Learned estimates of DFT results (not first-principles results).

ML-r2SCAN+rVV10 run on orthorhombic ZnAsP (100) surface [Pna2_1], from the bulk band edges finished: ionisation energy = 4.92 eV
ML-r2SCAN run on tetragonal Sc12VSn2Au2NO2 (113) surface [P4/mmm] finished: work function φ = 3.40 eV
ML-r2SCAN run on BeRh2PtO5 [P4/mbm] (remark: without LO-TO splitting) finished: ω_max(Γ) = 782 cm-1
ML-r2SCAN run on rhombohedral Nb4PtRu3O14 [R-3m] finished: bulk elastic modulus = 255 GPa